Rough figures, taken from calculations and perturbed at random

- wurtzite AlN [P63mc], O on N's site next to interstitial H: approximate DFT-HSE06 binding energy (positive if they attract) (between neutral defects) 4.28 eV
- 4H-SiC, oxygen interstitial defect next to an oxygen interstitial defect: approximate DFT-HSE06 (remark: O_i–O_i(+2) can rearrange into a lower defect) binding energy (positive if they attract) (Fermi level at the valence band's top) 1.48 eV